Predictions of a model fitted to DFT for materials that may not exist

ML-r2SCAN+rVV10 run on monolayer WSe₂ in contact with Rh(100) finished: rigid work of separation = 1.35 J m⁻²
ML-r2SCAN+rVV10 with HSE06 band edges run on monolayer PtSe₂ in contact with NbS₂ (remark: this method failed a lab check) finished: barrier height ΦBn = 1.56 eV